Estimates for ideal, clean interfaces

We ran estimated r2SCAN+rVV10 on iridium (110) covered by LaGa2 (0001) and found that its work per unit area to separate the interface into two free surfaces is 4.27 J/m².
We ran estimated r2SCAN+rVV10 on wolframite-structured magnesium tungstate (010) with a barium (110) overlayer (remark: this method failed a lab check: a work of adhesion's change between two substrates) and found that its reversible work per unit area to separate the interface into two free surfaces is 1.07 J/m².
When titanium disilicide (001) (C54 type) with an aluminum (001) overlayer is calculated with estimated r2SCAN+rVV10 (remark: this method has passed no lab check, and failed one on pairs that react), the reversible work per unit area to separate the interface into two free surfaces is 2.5 J/m².
We ran estimated r2SCAN+rVV10 on bismuth telluride (0001) covered by V8N (100) (remark: this method failed a lab check: work of separation) and found that its work per unit area to separate the interface into two free surfaces is 2.32 J/m².
When P21/m NbSe3(10-1) on Im-3m V(110) is calculated with estimated r2SCAN+rVV10, the work per unit area to separate the interface into two free surfaces is 2.56 J/m².
When LaRu2 (100) covered by VTc (100) is calculated with estimated r2SCAN+rVV10, the work per unit area to separate the interface into two free surfaces is 4.86 J/m².
When tetragonal germanium dioxide (100) covered by hafnium dihydride (112) is calculated with estimated r2SCAN+rVV10 (remark: this method failed a lab check: work of separation), the work per unit area to separate the interface into two free surfaces is 2.37 J/m².
We ran estimated r2SCAN+rVV10 on silver tetrafluoroaurate (100) covered by barium stannate (110) and found that its work per unit area to separate the interface into two free surfaces is 1.31 J/m².
We ran estimated r2SCAN+rVV10 on CuScS2 (11-20) covered by nickel disilicide (111) (remark: this method failed a lab check: work of separation) and found that its work per unit area to separate the interface into two free surfaces is 1.07 J/m².
When tantalum monoboride (010) covered by yttrium monoselenide (100) is calculated with estimated r2SCAN+rVV10, the work per unit area to separate the interface into two free surfaces is 2.26 J/m².
When neodymium oxysulfide (0001) covered by Pt6Si5 (001) is calculated with estimated r2SCAN+rVV10 (remark: this method failed a lab check: work of separation), the work per unit area to separate the interface into two free surfaces is 1.51 J/m².
When orthorhombic perovskite-structured calcium zirconate (001) with a gold (111) overlayer is calculated with estimated r2SCAN+rVV10 (remark: this method failed a lab check: a work of adhesion's change between two substrates), the reversible work per unit area to separate the interface into two free surfaces is 0.86 J/m².